Neural-network predictions.

ML-r²SCAN+rVV10 with HSE06 band edges run on hexagonal WC(112̄0) contact to rhombohedral RbLuS₂(101̄4) (remark: this method failed a lab check) finished: electron barrier = 0.9 eV
ML-r²SCAN+rVV10 with HSE06 band edges run on cubic ScAs(100) contact to monoclinic SrAl₄O₇(001) (remark: this method failed a lab check) finished: electron barrier = 1.9 eV
ML-r²SCAN+rVV10 with HSE06 band edges run on cubic Cu(110) contact to orthorhombic Ag₂GeS₃(100) (remark: this method failed a lab check) finished: electron barrier = 0.5 eV
ML-r²SCAN+rVV10 with HSE06 band edges run on orthorhombic RuB₂(110) contact to tetragonal MgSb₂O₆(001) (remark: this method failed a lab check) finished: electron barrier = 0.4 eV
ML-r²SCAN+rVV10 with HSE06 band edges run on cubic Au(111) contact to tetragonal GeO₂(100) (remark: this method failed a lab check) finished: electron barrier = -0.1 eV
ML-r²SCAN+rVV10 with HSE06 band edges run on cubic ZrB₁₂(111) contact to monoclinic Lu₂SiO₅(201̄) (remark: this method failed a lab check) finished: electron barrier = 2.4 eV
ML-r²SCAN+rVV10 with HSE06 band edges run on monoclinic MoTe₂(001) contact to monoclinic As₂Se₃(010) (remark: this method failed a lab check) finished: electron barrier = 1.1 eV
ML-r²SCAN+rVV10 with HSE06 band edges run on P63/mmc Dy(0001) on I4/mmm Ba4As2O(001) (remark: this method failed a lab check; 4f levels left out) finished: electron barrier = -0.2 eV
ML-r²SCAN+rVV10 with HSE06 band edges run on rhombohedral Bi(0001) contact to orthorhombic ZrO₂(100) (remark: this method failed a lab check) finished: electron barrier = 1.5 eV
ML-r²SCAN+rVV10 with HSE06 band edges run on cubic Co₂MnSi(110) contact to cubic ScF₃(100), lattice match 2 (remark: this method failed a lab check) finished: electron barrier = 2.4 eV
ML-r²SCAN+rVV10 with HSE06 band edges run on cubic TmMg(111) contact to tetragonal CuGaTe₂(110) (remark: this method failed a lab check; 4f levels left out) finished: electron barrier = 0.6 eV
ML-r²SCAN+rVV10 with HSE06 band edges run on monoclinic Ir₄Si₅(001) contact to cubic CrN(100) (remark: this method failed a lab check) finished: electron barrier = 0.4 eV
ML-r²SCAN+rVV10 with HSE06 band edges run on P63/mmc Pm(0001) on F-43m BAs(110) (remark: this method failed a lab check; 4f levels left out) finished: electron barrier = 1.4 eV
ML-r²SCAN+rVV10 with HSE06 band edges run on cubic Au(110) contact to tetragonal Si₃Ge(112) [diamond structure (110)] (remark: this method failed a lab check) finished: electron barrier = 0.6 eV
ML-r²SCAN+rVV10 with HSE06 band edges run on orthorhombic Cu₃Al(100) contact to cubic Li₃Sb(111) (remark: this method failed a lab check) finished: electron barrier = 0.8 eV
ML-r²SCAN+rVV10 with HSE06 band edges run on Fm-3m PtIn2(110) on Pm-3m TlCl(110) (remark: this method failed a lab check) finished: electron barrier = 0.3 eV